# Output of a DFT surrogate for real and hypothetical materials

Li6Ag9Sb5S15 [I-42m] / ML-DFT-r2SCAN / total infrared intensity 7554 km/mol
Sr5Sn2 [C2/c] / ML-DFT-r2SCAN / product of bulk resistivity and mean free path (ρ0λ) along the optimal axis 147 ×10⁻¹⁶ Ω m²
Rh6TeO5 [C2/m] / ML-DFT-r2SCAN / elastic constant C66 58.7 GPa
strontium lutetium oxide [P-1] / ML-r2SCAN+U / E 164 GPa
Te0.48Ge0.38Sb0.14 glass / ML-r2SCAN+rVV10 (remark: a learned potential made the glass) / average coordination number 3.0
GeSi3 [P-4m2], Sb on Ge's site, in the growth that favours it most / ML-r2SCAN with HSE06 band edges (remark: further charges may be stable) / formation energy at the VBM for charge state 0 1.11 eV
Ca3Al2Ge3 [Cmcm] / ML-DFT-r2SCAN / ε″ (interband, 5 eV) 6.78
PdPt3Al9 [P3m1] / ML-DFT-r2SCAN / rms Fermi velocity ⟨v_F²⟩^(1/2) 9.1 ×10⁵ m/s
Y3ScAlPd7 [P3] / ML-DFT-r2SCAN / ε″ (interband, 0.5 eV) 83
CdGaSbS [R3m] / ML-r2SCAN+rVV10 / cohesive energy Ec 3.05 eV atom⁻¹
Mo8RuZn [C2/m] / ML-DFT-r2SCAN / ε″ (interband, 1.25 eV) 55.9
MgZr3Rh4 [R-3m], neutral Mg vacancy, Mg-rich / ML-DFT-r2SCAN / unrelaxed E_form 2.22 eV